Li₃Ca₂PaS₆ [C2/m, #12] / ML-r²SCAN+rVV10 / effective mass of a hole (m*h): 1.7 m_e
InAs/Ga₀.₆₂₅In₀.₃₇₅Sb interface, pseudomorphic on Zn₀.₂₅Cd₀.₇₅Se(001) / ML-HSE06 + SOC (remark: this method failed a lab check) / valence band discontinuity ΔEv (positive if higher in the first layer): -0.8 eV
K₂PdCl₆(110) on top of NaNO₃(101̄1) / ML-r²SCAN+rVV10 with HSE06 band edges / valence band discontinuity ΔEv (positive if higher in the film): -0.1 eV
CaAl₂O₄ [P2₁/m, #11], Li(Ca) defect / ML-DD-RSH-CAM (remark: further charges may be stable) / charge-state transition level (+/0) referenced to the VBM: 1.1 eV
Zn₂GeZrN₄ [P2₁, #4] / ML-DFT-r2SCAN / effective mass of a hole (m*h): 1.7 m_e
largely disordered RhTi electrode on Al₂O₃, interfacial oxygen 2 nm⁻² / ML-DFT-r2SCAN (remark: a learned potential made the glass) / unrelaxed W_sep: 3.4 J/m²
Mo, dilute solid solution of iridium / ML-DFT-r2SCAN / solution energy referenced to the solute's elemental chemical potential: 0.3 eV
Cu₃Au(111)/WSe₂ monolayer contact / ML-r²SCAN+rVV10 with HSE06 band edges (remark: this method failed a lab check) / Schottky barrier height for electrons: 0.7 eV